Estimates, from a fitted model

Columns: ML-estimated average volume per atom [Å³/atom]; ML-estimated bulk modulus [GPa]; ML-estimated Debye temperature [K]; ML-estimated coefficient of thermal expansion [10⁻⁶/K]; ML-estimated Hill shear modulus [gigapascals]
Sr3H14C12O16 (P-1): 10.2 26.9 333 22 13
CrH$_{10}$C$_2$N$_{1.6}$S$_{0.4}$Cl$_2$O$_3$: 10.7 18.1 319 24 10
HoInPd2: 18.8 111 230 15 37
Dy6SnTe8O24F4: 15.1 64 287 13 31
O10Sc2Si3Sr (P21/m): 12.0 127 607 5.8 64
RbInVHO$_5$: 14.5 48.2 322 15 26
SrDyCoO$_4$: 12.6 142 428 10 75
Rb$_3$Ga$_9$Mo$_2$: 24 38.5 225 22 25
O7H9BrClN: 10.6 16.0 250 34 6.6
K2RuFeP3O12: 13.5 57 410 12 33
KTmSe$_2$: 28 41.2 237 16 26
CrHoSb$_3$ (Pbcm, #57): 24 81 223 14 34
La4B4Cl5: 21 60 288 14 30
Yb$_2$MnTe$_2$S$_2$O$_{14}$ (P$\bar{1}$, #2): 14.1 48.8 309 11 29
Dy3AgGeSe7: 24 62 223 11 29
SrTi2CrN3: 12.6 155 517 10 90
EuMg$_{0.75}$In$_{3.25}$Ir (Cmcm, #63): 23 75 202 14 36
Sm$_3$Si$_2$Ru$_2$: 21 92 270 10 43
Sr$_3$BHO$_4$: 14.1 68 365 13 35
KMnO3: 14.1 50 363 21 25
CaCsI$_3$: 45 13.1 118 36 6.7
Ca0.7Ba0.3Se (Fm-3m): 29 47.2 271 15 30
KRb2RhBr6: 33 15.3 134 38 7.1
BaZnN$_2$: 17.3 67 300 14 37
Ca$_2$CuO$_6$Os (I4/m, #87): 11.4 152 403 11 53
YbSi15H6S2OF3: 17.4 31.1 330 13 18
Sr$_2$SnTe$_2$S$_2$ (P2$_1$/m, #11): 31 32.8 192 16 16
Li$_3$HgNI$_2$Cl$_2$O$_5$: 18.0 23.1 188 30 11
SrH$_4$C$_2$S$_2$N$_2$O$_2$: 13.7 17.8 267 21 10
Na$_2$Mg$_2$TlPbF$_{13}$: 13.2 49.8 301 20 24
Ba$_3$FeSe$_4$F: 28 42.3 206 16 21
Pr$_3$GaO$_6$: 15.1 134 385 10 54